# Learned estimates of DFT results for materials that may not exist (not simulated directly)

Calculations on Au in Ta at 550 K with ML-r²SCAN yield a free energy of segregation to grain boundaries of -0.55 eV.

Calculations on α-In₂Se₃ monolayer (octahedral In down) contacted by Sn (100) with ML-r2SCAN+rVV10 with HSE06 band edges (remark: this method failed a lab check) yield an electron barrier of -0.46 eV.

Calculations on vacancy-mediated Cu self-diffusion in Cu₂Th₈O₂₁ (C2/m) (ion charge: 1, path: the easiest) with ML-r2SCAN on a learned potential's paths yield a migration barrier of 2.19 eV.

With ML-r²SCAN, we obtain for BaIrCu2Y4 (R-3m) an estimated band gap of 0.00 eV.

With ML-r2SCAN+rVV10 with HSE06 band edges, we obtain for CuAu (101) on top of MgWO₄ (010) an electron barrier of 1.23 eV.

Calculations on AlGa₁₈Se₃O (P6₃/mmc) with ML-r2SCAN+rVV10 yield a shear modulus of 24.8 GPa.

Calculations on TlClBr₄ (C2/c) with ML-r2SCAN+rVV10 yield a hole mass of 2.66 m_e.

Calculations on the CdC₄H₂O₄(H₂O)₂ homobilayer with ML-r2SCAN+rVV10 (remark: this method failed a lab check) yield a work of separation of 0.580 J/m².

Calculations on the La₄Rh₃/Si (001) metal-semiconductor junction, with interfacial Sb with ML-r2SCAN with HSE06 band edges (remark: this method failed a lab check) yield an electron barrier of 0.24 eV.

With ML-r2SCAN+rVV10, we obtain for bilayer Bi2Te2S (remark: this method failed a lab check) a work of separation of 0.289 J/m².

With ML-r²SCAN, we obtain for VPdPt₆ (P2₁/c) an estimated band gap of 0.00 eV.

Calculations on Se vacancy in Mo2Se5 (P3) with ML-HSE06 (remark: further charges may be stable) yield a transition level above valence band (0/-1) of 0.92 eV.

With ML-r²SCAN, we obtain for the La₂Ni₃/CdSe (0001) metal-semiconductor junction an interface energy of -2.10 J/m².

With ML-r²SCAN, we obtain for As and Be on each other's sites in BeAs (Pbca) (charge: 0) an energy to exchange two nearby atoms of 3.26 eV.

With an ML model of a dielectric-dependent hybrid with spin–orbit coupling, we obtain for β-(AlₓGa₁₋ₓ)₂O₃ (x = 0.625)/β-(AlₓIn₁₋ₓ)₂O₃ (x = 0.75) on a (010) β-Al₀.₂₅Ga₁.₇₅O₃ substrate (remark: this method failed a lab check) a hole barrier from the first layer into the second of 0.18 eV.

With ML-r2SCAN+rVV10, we obtain for ordered In₀.₂Al₀.₈As(131̄) (C2) an ionization energy of 5.54 eV.